Machine-learning estimates, not calculations

At the ML-predicted r2SCAN+rVV10 level, P63/mmc Ti2GaC(0001) on Cmcm VB(001) shows a work of separation of 4.93 J/m2.

At the ML-predicted r2SCAN+rVV10 level, GaSe(0001) (P6₃/mmc) with a ZrSe₃(001) overlayer shows a work of separation of 0.25 J/m2.

At the ML-predicted r2SCAN+rVV10 level, CaSnF₆(011̄2) with a V₂AlC(0001) overlayer (remark: this method failed a lab check: work of separation) shows a work of separation of 2.69 J/m2.

According to ML-predicted r2SCAN+rVV10, InF₃(0001) with a BaAg₅(0001) overlayer (remark: this method failed a lab check: work of separation) has a work of separation of 1.71 J/m2.

According to ML-predicted r2SCAN+rVV10, Cu₂WS₄(001) with a BaO₂(001) overlayer has a work of separation of 0.4 J/m2.

At the ML-predicted r2SCAN+rVV10 level, La₂Zr₂O₇(110) with a Nb₆C₅(111̄) overlayer (remark: this method failed a lab check: work of separation) shows a work of separation of 1.3 J/m2.

At the ML-predicted r2SCAN+rVV10 level, Fm-3m LaP(100) on F-43m InP(100) shows a work of separation of 1.34 J/m2.

According to ML-predicted r2SCAN+rVV10, K₂PtCl₆(100) with a B(011̄2) overlayer has a work of separation of 0.68 J/m2.

At the ML-predicted r2SCAN+rVV10 level, ScPO₄(110) with a ScPd₃(100) overlayer (remark: this method failed a lab check: work of separation) shows a work of separation of 1.22 J/m2.

According to ML-predicted r2SCAN+rVV10, Ni₃P(110) with a Cu₂SnTe₃(010) overlayer has a work of separation of 1.36 J/m2.

At the ML-predicted r2SCAN+rVV10 level, Pm-3n V3Sn(100) on P63/mmc Mg(10-11) shows a work of separation of 2.06 J/m2.

At the ML-predicted r2SCAN+rVV10 level, FeF₂(001) with a MgPd(100) overlayer (remark: this method failed a lab check: work of separation) shows a work of separation of 2.1 J/m2.

According to ML-predicted r2SCAN+rVV10, Zr(0001)/WO₂(111) (tugarinovite structure) (remark: this method has passed no lab check, and failed one on pairs that react) has a work of separation of 3.38 J/m2.

At the ML-predicted r2SCAN+rVV10 level, ZrN(100) with a Ta₂C(0001) overlayer shows a work of separation of 2.68 J/m2.

At the ML-predicted r2SCAN+rVV10 level, BeO(101̄0) with a V₃S(101) overlayer (remark: this method failed a lab check: work of separation) shows a work of separation of 1.02 J/m2.

According to ML-predicted r2SCAN+rVV10, P42/mnm RuO2(101) on Fm-3m TaN(100) has a work of separation of 3.48 J/m2.

At the ML-predicted r2SCAN+rVV10 level, Ba₂Bi₂O₅(101̄) with a CaGa₄O₇(201̄) overlayer shows a work of separation of 1.17 J/m2.

At the ML-predicted r2SCAN+rVV10 level, P21/m ZrTe3(001) on Fm-3m Ba2MgWO6(111) (remark: this method failed a lab check: work of separation) shows a work of separation of 0.48 J/m2.

At the ML-predicted r2SCAN+rVV10 level, InS(010) with a Gd₂BiO₂(103) overlayer (remark: this method failed a lab check: work of separation) shows a work of separation of 1.24 J/m2.

According to ML-predicted r2SCAN+rVV10, P21/c Pt5Se4(001) on I4/mcm Zr2Ni(211) has a work of separation of 3.14 J/m2.

At the ML-predicted r2SCAN+rVV10 level, Nb₂₁S₈(110) with an YCu₅(101̄0) overlayer shows a work of separation of 3.37 J/m2.

At the ML-predicted r2SCAN+rVV10 level, LuS(100) with a LaPt₂(110) overlayer shows a work of separation of 2.2 J/m2.

At the ML-predicted r2SCAN+rVV10 level, FeNi₃(100) with a Mn₂Au(110) overlayer shows a work of separation of 3.87 J/m2.

At the ML-predicted r2SCAN+rVV10 level, I4/mcm Zr2Ni(101) on Fm-3m PbSe(110) (remark: this method failed a lab check: work of separation) shows a work of separation of 2.55 J/m2.